According to ML-r2SCAN, K₅Hf₂F₁₃ [C2/m, no. 12] has an electron effective mass me* along the c direction of 0.59 m_e.
According to ML-r2SCAN, RbCaAlF₆ [Imma, no. 74] has an electron effective mass me* along the c direction of 0.57 m_e.
According to ML-r2SCAN+rVV10, Sr₃Al₃As₅ [R3̄c, no. 167] has an electron effective mass me* along the c direction of 1.46 m_e.
At the ML-r2SCAN+U level, BiGaO₃ [P4mm, no. 99] shows an electron effective mass me* along the c direction of 0.52 m_e.
According to ML-r2SCAN, lisiguangite (BiCuPtS₃) has an electron effective mass me* along the c direction of 0.52 m_e.
At the ML-r2SCAN+rVV10 level, RbY7Te20 [P-1] shows an electron effective mass me* along the c direction of 2.36 m_e.
According to ML-r2SCAN+rVV10, Cs₂NaGaAs₂ [Ibam, no. 72] has an electron effective mass me* along the c direction of 0.33 m_e.
According to ML-r2SCAN, LiFeGeO₄ [Pnma, no. 62] has an electron effective mass me* along the c direction of 18.2 m_e.
According to ML-r2SCAN+rVV10, CsBi₂Cl₇ [Cmmm, no. 65] has an electron effective mass me* along the c direction of 0.262 m_e.
At the ML-r2SCAN level, Sr₂AlO₃Br [Pnma, no. 62] shows an electron effective mass me* along the c direction of 0.43 m_e.
At the ML-r2SCAN+rVV10 level, Nb₂ZnPt₂I₂Br₂ [P1̄, no. 2] shows an electron effective mass me* along the c direction of 0.93 m_e.
According to ML-r2SCAN+rVV10, Sr₄SnP₄ [P4₂/nmc, no. 137] has an electron effective mass me* along the c direction of 0.97 m_e.